Estimates from a network trained on simulations:

ML-r²SCAN run on Co7CN7 (Cm) finished: conduction-band polaron mass = 1.41 m₀
ML-r²SCAN run on tetragonal CuCd2BS4 (No. 82) finished: conduction-band polaron mass = 0.223 m₀
ML-r²SCAN run on monoclinic As16Se5O35 (No. 8) finished: conduction-band polaron mass = 4.8 m₀
ML-r²SCAN run on NdY4PaGeO12 (Fm-3m) finished: conduction-band polaron mass = 14.0 m₀
ML-r²SCAN run on monoclinic BaSr2SnS4 (No. 8) finished: conduction-band polaron mass = 0.64 m₀
ML-r2SCAN+rVV10 and r2SCAN run on monoclinic iridium diarsenide (No. 14) finished: conduction-band polaron mass = 0.77 m₀
ML-r²SCAN run on orthorhombic neodymium gallium oxide (No. 62) finished: conduction-band polaron mass = 0.58 m₀
ML-r²SCAN run on K3Na2Ti3AgO9 (Cmcm) finished: conduction-band polaron mass = 6.2 m₀
ML-r2SCAN+rVV10 and r2SCAN run on tetragonal antimony oxysulfide (No. 129) finished: conduction-band polaron mass = 0.208 m₀
ML-r²SCAN run on orthorhombic diniobium pentoxide (No. 59) finished: conduction-band polaron mass = 1.12 m₀
ML-r²SCAN run on monoclinic Ag2MgIn2S5 (No. 8) finished: conduction-band polaron mass = 0.184 m₀
ML-r2SCAN+rVV10 and r2SCAN run on KAuH (C2/m) finished: conduction-band polaron mass = 0.50 m₀
ML-r2SCAN+rVV10 and r2SCAN run on orthorhombic MnZnHgAsI2Br (No. 51) finished: conduction-band polaron mass = 0.56 m₀
ML-r²SCAN run on triclinic PtB26N27 (No. 1) finished: conduction-band polaron mass = 2.18 m₀
ML-r²SCAN run on cubic Mg4As6O12Se (No. 217) finished: conduction-band polaron mass = 1.88 m₀
ML-r²SCAN run on aluminate sodalite Ca4Al6O12S finished: conduction-band polaron mass = 0.83 m₀
ML-r2SCAN+rVV10 and r2SCAN run on orthorhombic Cs2SiAs2 (No. 72) finished: conduction-band polaron mass = 1.23 m₀
ML-r²SCAN run on Zn2SeS (R3m) finished: conduction-band polaron mass = 0.177 m₀
ML-r²SCAN run on tetragonal CuAs3P2Se2 (No. 115) finished: conduction-band polaron mass = 0.41 m₀
ML-r²SCAN run on monoclinic scandium pyrosilicate (No. 12) finished: conduction-band polaron mass = 5.2 m₀
ML-r²SCAN run on tetragonal BaCaSbF (No. 129) finished: conduction-band polaron mass = 0.63 m₀
ML-r²SCAN run on monoclinic Cs2Ba2NpO6 (No. 12) finished: conduction-band polaron mass = 7.3 m₀
ML-r²SCAN run on Na2Mg3F8 (C2/m) finished: conduction-band polaron mass = 1.53 m₀
ML-r²SCAN run on monoclinic SrNpN3 (No. 12) finished: conduction-band polaron mass = 3.36 m₀
ML-r²SCAN run on orthorhombic Na2MnS2 (No. 63) finished: conduction-band polaron mass = 1.10 m₀
ML-r²SCAN run on Sr2CaGa12O21 (P-1) finished: conduction-band polaron mass = 0.49 m₀
ML-r²SCAN run on rhombohedral CdBe3Se4 (No. 160) finished: conduction-band polaron mass = 0.347 m₀
ML-r²SCAN run on rhombohedral GdLi2InO6 (No. 146) finished: conduction-band polaron mass = 3.63 m₀
ML-r²SCAN run on cubic caesium aluminate (No. 227) finished: conduction-band polaron mass = 0.72 m₀
ML-r²SCAN run on trigonal SrHfWO6 (No. 163) finished: conduction-band polaron mass = 8.2 m₀
ML-r²SCAN run on wurtzite-stannite Cu2MgSiSe4 finished: conduction-band polaron mass = 0.174 m₀
ML-r2SCAN+rVV10 and r2SCAN run on orthorhombic Mg8Zn12Cd5Te25 (No. 33) finished: conduction-band polaron mass = 0.153 m₀